# Values estimated by a neural network for materials that may not exist (not calculations)

## monoclinic KAgBi$_{2}$O$_{4}$ (space group No. 5)
ML-r2SCAN+rVV10, averaged at 300 K results
direction-averaged hole mass: 1.4 m0

## CaGaWO5 (space group C2/c)
ML-r2SCAN+U results
hole effective mass m$_{p}$*: 3 m0

## triclinic Li$_{4}$UCrS$_{8}$ (space group No. 2)
ML-r2SCAN+rVV10 results
hole effective mass m$_{p}$*: 1.7 m0

## monoclinic FrTcO$_{4}$ (space group No. 9)
ML-r2SCAN results
hole effective mass m$_{p}$*: 15 m0

## SrMgAsBr (space group R-3m)
ML-r2SCAN+rVV10 results
hole effective mass m$_{p}$*: 1.5 m0

## monoclinic Ga$_{2}$Sn$_{2}$O$_{5}$ (space group No. 13)
ML-r2SCAN+rVV10 results
hole effective mass m$_{p}$*: 1.5 m0

## orthorhombic TaCN$_{3}$ (space group No. 62)
ML-r2SCAN results
hole effective mass m$_{p}$*: 0.9 m0

## orthorhombic Zn$_{2}$MnTa$_{2}$O$_{8}$ (space group No. 44)
ML-r2SCAN+rVV10 results
hole effective mass m$_{p}$*: 11 m0

## trigonal BaSn(PO$_{4}$)$_{2}$ (space group No. 147)
ML-r2SCAN results
hole effective mass m$_{p}$*: 3.1 m0

## orthorhombic CsLiCeO$_{3}$ (space group No. 63)
ML-r2SCAN results
hole effective mass m$_{p}$*: 3 m0

## orthorhombic RbTlSeO4 (space group Cmcm)
ML-r2SCAN results
hole effective mass m$_{p}$*: 1.8 m0

## Fr4YSbSe10 (space group C2/c)
ML-r2SCAN+rVV10 results
hole effective mass m$_{p}$*: 3 m0

## rhombohedral Cu$_{3}$VSeS$_{3}$ (space group No. 160)
ML-r2SCAN+rVV10 results
hole effective mass m$_{p}$*: 0.7 m0

## monoclinic P$_{12}$H$_{9}$Cl$_{2}$N$_{5}$OSr$_{2}$ (space group No. 15)
ML-r2SCAN+rVV10 results
hole effective mass m$_{p}$*: 5 m0

## triclinic KCo$_{4}$H$_{6}$W$_{2}$O$_{16}$ (space group No. 2)
ML-r2SCAN+U results
hole effective mass m$_{p}$*: 10 m0

## Ra3Sr5Mo8O24 (space group P222)
ML-r2SCAN+U results
hole effective mass m$_{p}$*: 1.7 m0

## Ba3Zn3Ge3As14N6 (space group C2/m)
ML-HSE06 with spin-orbit coupling where it matters, averaged at 300 K, over all directions results
average hole effective mass (HSE06): 0.5 m0

## triclinic CaB$_{4}$Te$_{10}$Se$_{12}$ (space group No. 1)
ML-r2SCAN results
hole effective mass m$_{p}$*: 2.2 m0

## triclinic SbP$_{4}$O$_{12}$ (space group No. 2)
ML-r2SCAN results
hole effective mass m$_{p}$*: 11 m0

## Tl2HgCl2F2 (space group I4/mmm)
ML-r2SCAN+rVV10 results
hole effective mass m$_{p}$*: 1.3 m0

## MgGeF6 (space group Fm-3m)
ML-r2SCAN results
hole effective mass m$_{p}$*: 4 m0

## tetragonal Ca$_{6}$N$_{2}$Te$_{3}$ (space group No. 139)
ML-r2SCAN+rVV10 results
hole effective mass m$_{p}$*: 0.9 m0

## Cu3Te2H10C7O26F4 (space group C2/m)
ML-r2SCAN+rVV10 results
hole effective mass m$_{p}$*: 9 m0

## orthorhombic KZnO (space group No. 71)
ML-r2SCAN+rVV10 results
hole effective mass m$_{p}$*: 1.2 m0